Wherever a method is named below, the value is a machine-learned estimate of what it would give, not a calculation or measurement. Some random noise has been added.

Question: For a film of In(101) on CrB-type NbB(010) with an amount of P equivalent to 1/4 ML at the interface (remark: not checked against measurements), what is the relaxed interfacial work of separation in ML-r2SCAN? Answer: 1.3 J/m².
The ML-r2SCAN number for the interface segregation energy (lowest-energy interface site minus semiconductor bulk site) of the CaSi/SiGe(001) heterointerface hosting an interstitial Cu atom (remark: an idealized interface) is about -0.91 eV.
Applied to the interface between Ag(001) and Si-ended A15-type V3Si(111) containing Ti impurities at 2.6e14 cm⁻² (remark: not checked against measurements), ML-r2SCAN gives the relaxed separation energy per unit area as 2.3 J/m².
In ML-r2SCAN+rVV10, the relaxed work of separation associated with Au(001) on TiSi(110) (FeB structure) with Cl at a coverage of 0.85 ML between them (remark: this method has passed no lab check, and failed one on pairs that react) is 0.3 J/m².
The ML-r2SCAN number for the dopant segregation energy of an interstitial Pt atom at the interface that Si(110) forms with NiP (remark: an idealized interface) is -2.3 eV.
The table lists the ML-r2SCAN+rVV10 relaxed separation work (lower of the values for leaving the impurity on the film or on the substrate) for an interface holding O impurities at 4.2e14 cm⁻² between Ag(001) and anti-anatase-type Mo2N(001) (remark: this method has passed no lab check, and failed one on pairs that react) as 1.14 J/m².
Note on bixbyite In2O3 containing Nb at an interstitial site and the P-on-In substitution as nearest neighbours (remark: all defects neutral): defect-pair binding energy with ML-HSE06 is 2.1 eV.
